Estimates, from a fitted model

# ML-estimated energy gap [eV]; ML-estimated H_V [HV]
CdIn1.9Nd0.1S4 = 2.33 248
CsSn0.3Ge0.7Br3 (space group R3m) = 2.28 79
GeSiTe3 = 0.81 160
Ho2Te3MoO12 = 3.19 420
indium silver selenide (In1.99Ag0.01Se2.99) = 1.68 193
InNaSi3S8 = 3.18 258
Ge3As2 = 0.78 330
ZnAsS3 = 2.44 196
BaSiAg2Se4 = 1.79 169
cerium praseodymium sulfide (CePrS3) = 1.32 315
copper indium gallium sulfide (CuIn0.85Ga0.15S2) = 1.57 292
Sn7BeSr15As2P18 = 1.00 373
copper gallium aluminum selenide (Cu1.222Ga5.087Al0.1Se7.591) = 1.86 341
EuTeI = 1.12 112
GaNaSeS = 3.08 177
AsO = 3.34 193
Ag0.8In0.82Ge0.18Se2 = 1.38 166
indium sodium phosphide (In0.99Na0.01P) = 1.40 485
GaYSbClO4 = 3.31 450
zinc phosphide (Zn6P7) = 1.34 560
barium copper titanium oxide (BaCu3Ti4O12) = 1.77 963
La4Si3S6O6 = 4.22 480
sodium bismuth sulfide (Na3BiS4) = 1.98 107
AlBa3Te4Cl = 2.55 187
Rb3AsO4 (rubidium arsenate) = 4.89 145
P4SiSe8 = 1.94 152
Sc3LaN4O12 = 3.85 316
Na0.1K0.9AsSe2 = 1.89 71
Ho3NSe3 = 2.01 436
Dy7Ag4S12 = 2.30 251
In2YbClO4 (space group P4/mmm) = 2.88 609
SeF6 (selenium hexafluoride) = 6.77 97